# Output of a DFT surrogate for real and hypothetical materials

Q: What does ML-r2SCAN give for Ag7PdSBr9 in P4/mmm?
A: The electron-phonon resistivity at 300 K is 77 μΩ cm.

Q: What does ML-PBEsol + spin-orbit coupling give for YOsPd3 in I4mm?
A: The electron-phonon resistivity at 300 K is 28.6 μΩ cm.

Q: What does ML-r2SCAN give for CuNiSn in Cmcm?
A: The electron-phonon resistivity at 300 K is 9.7 μΩ cm.

Task: estimate the ML-r2SCAN result for LiN in Immm.
Answer: electron-phonon resistivity at 300 K 20.5 μΩ cm

Task: estimate the ML-PBEsol result for Ni5Ir in Cmmm.
Answer: electron-phonon resistivity at 300 K 7.0 μΩ cm

Q: What does ML-r2SCAN give for BCaRu in P4/nmm?
A: The electron-phonon resistivity at 300 K is 22.0 μΩ cm.

Task: estimate the ML-r2SCAN result for ordered SrIn₀.₅Ga₁.₅ in Fmmm.
Answer: electron-phonon resistivity at 300 K 43.3 μΩ cm

Q: What does ML-PBEsol give for Ti2VZnC in P4/mmm?
A: The electron-phonon resistivity at 300 K is 52 μΩ cm.